Machine-learning estimates, not calculations

ML-predicted HSE06 predicts that a C interstitial beside a Cl_O substitution in baddeleyite (ZrO2) has a complex binding energy for total charge -2 of 0.58 eV.

ML-HSE06 gives the O_Si-V_Ge complex in zinc-blende SiGe (an ordered alloy) an association energy for O_Si(+1) + v_Ge(0) → O_Si–v_Ge(+1) of 2.33 eV.

ML-estimated HSE06 predicts that a nearest-neighbor pair of interstitial Mn and an Al_Ge substitution in diamond-cubic Ge [Fd-3m] has a Fermi-level-dependent binding energy at mid-gap of 0.78 eV.

surrogate HSE06 gives the Al_Zn-Re_Zn pair in zinc-blende ZnS a binding energy in the neutral charge state of 0.94 eV.